Surrogate-model predictions

{"formula": "cubic cesium hexachloroplatinate (111) with a cubic cesium hexachlorostannate (111) overlayer", "xc": "ML-r²SCAN+rVV10", "work of separation [J/m²]": 0.34}
{"formula": "tetragonal silver indium selenide (110) with a cubic LiZn(110) overlayer", "xc": "ML-r²SCAN+rVV10", "remark": "this method failed a lab check: work of separation", "work of separation [J/m²]": 1.54}
{"formula": "trirutile zinc antimonate (101) with an AlB2-type yttrium disilicide (101̄0) overlayer", "xc": "ML-r²SCAN+rVV10", "remark": "this method failed a lab check: work of separation", "work of separation [J/m²]": 1.92}
{"formula": "monoclinic titanium trisulfide (101̄) with a cubic indium phosphide (110) overlayer", "xc": "ML-r²SCAN+rVV10", "work of separation [J/m²]": 0.49}
{"formula": "nickel monoaluminide (110) on top of vanadium carbide (110) (rock salt type)", "xc": "ML-r²SCAN+rVV10", "remark": "this method has passed no lab check, and failed one on pairs that react", "work of separation [J/m²]": 3.82}
{"formula": "bcc lithium(111) with a trigonal Ti₃O(0001) overlayer", "xc": "ML-r²SCAN+rVV10", "work of separation [J/m²]": 2.41}
{"formula": "cubic strontium sulfide (100) with a monoclinic Pt₆Si₅(001) overlayer", "xc": "ML-r²SCAN+rVV10", "remark": "this method failed a lab check: work of separation", "work of separation [J/m²]": 1.01}
{"formula": "fcc gold(100) with a cubic TbHg(100) overlayer", "xc": "ML-r²SCAN+rVV10", "work of separation [J/m²]": 3.36}
{"formula": "hexagonal molybdenum ditelluride (0001) with a bcc molybdenum(110) overlayer", "xc": "ML-r²SCAN+rVV10", "remark": "this method failed a lab check: work of separation", "work of separation [J/m²]": 1.6}
{"formula": "AlB2-type ThNi₂(0001) with a hexagonal YGa₂(112̄0) overlayer", "xc": "ML-r²SCAN+rVV10", "work of separation [J/m²]": 3.66}
{"formula": "hexagonal Hf₅Si₃(0001) with a hexagonal Ti₂GaC(0001) overlayer", "xc": "ML-r²SCAN+rVV10", "work of separation [J/m²]": 4.31}
{"formula": "P-3m1 CaI2(0001) on I41/a SrAu2O4(110)", "xc": "ML-r²SCAN+rVV10", "work of separation [J/m²]": 0.53}
{"formula": "potassium(110) on top of Si-ended pentamolybdenum trisilicide (110) (W5Si3 type)", "xc": "ML-r²SCAN+rVV10", "remark": "this method has passed no lab check, and failed one on pairs that react", "work of separation [J/m²]": 1.09}
{"formula": "rhombohedral NaRhO₂(101̄4) with an orthorhombic zinc orthostannate (001) [spinel (100)] overlayer", "xc": "ML-r²SCAN+rVV10", "work of separation [J/m²]": 2.41}
{"formula": "trigonal magnesium chloride (0001) with a monoclinic copper germanium sulfide (010) overlayer", "xc": "ML-r²SCAN+rVV10", "work of separation [J/m²]": 0.17}
{"formula": "P41212 TeO2(101) on Fm-3m RbCl(100)", "xc": "ML-r²SCAN+rVV10", "work of separation [J/m²]": 0.41}
{"formula": "zirconium(0001) on top of Sr-ended strontium hafnate (010) (orthorhombic perovskite type)", "xc": "ML-r²SCAN+rVV10", "remark": "this method failed a lab check: a work of adhesion's change between two substrates", "work of separation [J/m²]": 1.62}
{"formula": "hexagonal nickel nitride (0001) with a cubic LaCd(111) overlayer", "xc": "ML-r²SCAN+rVV10", "work of separation [J/m²]": 3.12}
{"formula": "monoclinic barium bismuthate (010) with a fcc copper(110) overlayer", "xc": "ML-r²SCAN+rVV10", "remark": "this method failed a lab check: work of separation", "work of separation [J/m²]": 1.99}
{"formula": "tetragonal barium tungstate (112) with a cubic iridium(110) overlayer", "xc": "ML-r²SCAN+rVV10", "remark": "this method failed a lab check: work of separation", "work of separation [J/m²]": 1.09}
{"formula": "cubic aluminum arsenide (110) with a spinel zinc thioaluminate (110) overlayer", "xc": "ML-r²SCAN+rVV10", "work of separation [J/m²]": 0.72}
{"formula": "tetragonal Sm₂O₂Te(103) with a cubic FeNi₃(110) overlayer", "xc": "ML-r²SCAN+rVV10", "remark": "this method failed a lab check: work of separation", "work of separation [J/m²]": 1.95}
{"formula": "orthorhombic palladium tetrafluoride (010) with a trigonal silica(101̄0) overlayer", "xc": "ML-r²SCAN+rVV10", "work of separation [J/m²]": 2.85}
{"formula": "hexagonal zirconium(0001) with an orthorhombic iridium monosilicide (101) overlayer", "xc": "ML-r²SCAN+rVV10", "work of separation [J/m²]": 4.56}